At the ML-r2SCAN+rVV10 with HSE06 band edges level, monolayer SnSe on Pd(100) (remark: this method failed a lab check) shows an n-type SBH of 0.6 eV. According to ML-r2SCAN+rVV10 with HSE06 band edges, the BiOBr monolayer/Zr(0001) interface (remark: this method failed a lab check) has an n-type SBH of -0.6 eV. According to ML-r2SCAN+rVV10 with HSE06 band edges, monolayer GeS on ZrSiTe (remark: this method failed a lab check) has an n-type SBH of 1.7 eV. At the ML-r2SCAN+rVV10 with HSE06 band edges level, the arsenene monolayer/Ta(111) interface (remark: this method failed a lab check) shows an n-type SBH of 1.3 eV. According to ML-r2SCAN+rVV10 with HSE06 band edges, monolayer arsenene on Au(110) (remark: this method failed a lab check) has an n-type SBH of 0.6 eV. According to ML-r2SCAN+rVV10 with HSE06 band edges, the α-In2Se3 monolayer (tetrahedral In down)/WSi2(110) interface (remark: this method failed a lab check) has an n-type SBH of 0.2 eV. According to ML-r2SCAN+rVV10 with HSE06 band edges, the SnS2 monolayer/TaSe2 interface (remark: this method failed a lab check) has an n-type SBH of 0.7 eV. According to ML-r2SCAN+rVV10 with HSE06 band edges, the MoSe2 monolayer/Ag(100) interface (remark: this method failed a lab check) has an n-type SBH of 0.5 eV. According to ML-r2SCAN+rVV10 with HSE06 band edges, the HfS2 monolayer/Cd(10-10) interface (remark: this method failed a lab check) has an n-type SBH of 0.3 eV. At the ML-r2SCAN+rVV10 with HSE06 band edges level, the InSe monolayer/Re(0001) interface (remark: this method failed a lab check) shows an n-type SBH of 0.7 eV. According to ML-r2SCAN+rVV10 with HSE06 band edges, the MoSi2N4 monolayer/Ag(110) interface (remark: this method failed a lab check) has an n-type SBH of 0.0 eV. According to ML-r2SCAN+rVV10 with HSE06 band edges, the SnSe2 monolayer/PdTe2 interface (remark: this method failed a lab check) has an n-type SBH of 0.2 eV. According to ML-r2SCAN+rVV10 with HSE06 band edges, monolayer WSi2N4 on TiS2 (remark: this method failed a lab check) has an n-type SBH of 2.4 eV. At the ML-r2SCAN+rVV10 with HSE06 band edges level, the ZrS3 monolayer/TiTe2 interface (remark: this method failed a lab check) shows an n-type SBH of 0.3 eV. At the ML-r2SCAN+rVV10 with HSE06 band edges level, the PdSe2 monolayer/AuAl2(111) interface (remark: this method failed a lab check) shows an n-type SBH of 0.9 eV. At the ML-r2SCAN+rVV10 with HSE06 band edges level, the SnO monolayer/Zr(10-10) interface (remark: this method failed a lab check) shows an n-type SBH of 1.9 eV.